Properties predicted by machine learning for known or invented materials

[ML-r²SCAN+rVV10] Hf2CS2 in bilayer form (remark: this method failed a lab check): work of separation = 0.322 J/m²
[ML-r²SCAN+rVV10] bilayer PtAl2S4 (remark: this method failed a lab check): work of separation = 0.324 J/m²
[ML-r²SCAN+rVV10] Cr(OH)2 in bilayer form (remark: this method failed a lab check): work of separation = 0.701 J/m²
[ML-r²SCAN+rVV10] GaTe in bilayer form (remark: this method failed a lab check): work of separation = 0.232 J/m²
[ML-r²SCAN+rVV10] MgIn2Te4 in bilayer form (remark: this method failed a lab check): work of separation = 0.241 J/m²
[ML-r²SCAN+rVV10] CuSe2S in bilayer form (remark: this method failed a lab check): work of separation = 0.362 J/m²
[ML-r²SCAN+rVV10] HfTiS4 in bilayer form (remark: this method failed a lab check): work of separation = 0.291 J/m²
[ML-r²SCAN+rVV10] Co3Te4 in bilayer form (remark: this method failed a lab check): work of separation = 0.558 J/m²
[ML-r²SCAN+rVV10] NaNbCl6 in bilayer form (remark: this method failed a lab check): work of separation = 0.219 J/m²
[ML-r²SCAN+rVV10] bilayer HfSeS4 (remark: this method failed a lab check): work of separation = 0.264 J/m²
[ML-r²SCAN+rVV10] bilayer Ni2TaTe2 (remark: this method failed a lab check): work of separation = 0.373 J/m²
[ML-r²SCAN+rVV10] Li2MoS4 in bilayer form (remark: this method failed a lab check): work of separation = 0.193 J/m²
[ML-r²SCAN+rVV10] bilayer TiCl2 (remark: this method failed a lab check): work of separation = 0.198 J/m²
[ML-r²SCAN+rVV10] bilayer MnI2 (remark: this method failed a lab check): work of separation = 0.198 J/m²
[ML-r²SCAN+rVV10] DyHBr2 in bilayer form (remark: this method failed a lab check): work of separation = 0.214 J/m²
[ML-r²SCAN+rVV10] RbNH3Br in bilayer form (remark: this method failed a lab check): work of separation = 0.340 J/m²
[ML-r²SCAN+rVV10] ThAs3 in bilayer form (remark: this method failed a lab check): work of separation = 0.375 J/m²
[ML-r²SCAN+rVV10] bilayer AgCSO3F3 (remark: this method failed a lab check): work of separation = 0.147 J/m²
[ML-r²SCAN+rVV10] bilayer CrPS4 (remark: this method failed a lab check): work of separation = 0.254 J/m²
[ML-r²SCAN+rVV10] MgAl2Te4 in bilayer form (remark: this method failed a lab check): work of separation = 0.226 J/m²
[ML-r²SCAN+rVV10] bilayer Li3PtO3(OH) (remark: this method failed a lab check): work of separation = 0.583 J/m²
[ML-r²SCAN+rVV10] NbCoTe2 in bilayer form (remark: this method failed a lab check): work of separation = 0.372 J/m²
[ML-r²SCAN+rVV10] InI in bilayer form (remark: this method failed a lab check): work of separation = 0.267 J/m²
[ML-r²SCAN+rVV10] TaOsSe4 in bilayer form (remark: this method failed a lab check): work of separation = 0.356 J/m²
[ML-r²SCAN+rVV10] YPTe in bilayer form (remark: this method failed a lab check): work of separation = 0.361 J/m²
[ML-r²SCAN+rVV10] bilayer CuTe2I (remark: this method failed a lab check): work of separation = 0.301 J/m²
[ML-r²SCAN+rVV10] Nb2PtSe7 in bilayer form (remark: this method failed a lab check): work of separation = 0.342 J/m²
[ML-r²SCAN+rVV10] VSiTe3 in bilayer form (remark: this method failed a lab check): work of separation = 0.290 J/m²
[ML-r²SCAN+rVV10] bilayer PdTeSe (remark: this method failed a lab check): work of separation = 0.597 J/m²
[ML-r²SCAN+rVV10] bilayer TiCl3 (space group 151) (remark: this method failed a lab check): work of separation = 0.187 J/m²
[ML-r²SCAN+rVV10] bilayer NbTe3 (remark: this method failed a lab check): work of separation = 0.409 J/m²
[ML-r²SCAN+rVV10] ThNI in bilayer form (remark: this method failed a lab check): work of separation = 0.277 J/m²